Learned estimates of DFT results for real and hypothetical materials

compound & symmetry & functional & birefringence (λ = 589 nm) \\
\hline
In2SiF6 & Fmmm & ML-r²SCAN+rVV10 shifted to the HSE06 gap & 0.43 \\
BaMg3HfN4 & Cm & ML-r²SCAN shifted to the HSE06 gap & 0.069 \\
Ta4Al2S13 & P-1 & ML-r²SCAN+rVV10 shifted to the HSE06 gap & 0.84 \\
Fe2SrI8 & C2/m & ML-r²SCAN+U+rVV10 shifted to the HSE06 gap & 0.30 \\
Al3Cr4GeTe4O24 & Pna21 & ML-r²SCAN+U shifted to the HSE06 gap & 0.129 \\
ordered K0.25Na0.75O2 & C2/m & ML-r²SCAN shifted to the HSE06 gap & 0.55 \\
K2B12F12 & C2/c & ML-r²SCAN shifted to the HSE06 gap & 0.0142 \\
MoSc2Ba3O9 & C2/c & ML-r²SCAN shifted to the HSE06 gap & 0.0132 \\
SnCs2I5Cl & I4mm & ML-r²SCAN+rVV10 shifted to the HSE06 gap & 0.142 \\
Hg2PbSrF8 & I-4m2 & ML-r²SCAN shifted to the HSE06 gap & 0.0041 \\
Tl2O2BrN & Pmm2 & ML-r²SCAN+rVV10 shifted to the HSE06 gap & 0.28 \\
NbFeZn2O6 & P2_1/m & ML-r²SCAN+U shifted to the HSE06 gap & 0.093 \\
Mg3SiNb4O15 & P4bm & ML-r²SCAN shifted to the HSE06 gap & 0.071 \\
RbReP2O8 & Cmcm & ML-r²SCAN shifted to the HSE06 gap & 0.67 \\
C4H6CdO6 & P-1 & ML-r²SCAN+rVV10 shifted to the HSE06 gap & 0.29 \\
TaK3S4 & Pnma & ML-r²SCAN+rVV10 shifted to the HSE06 gap & 0.0221 \\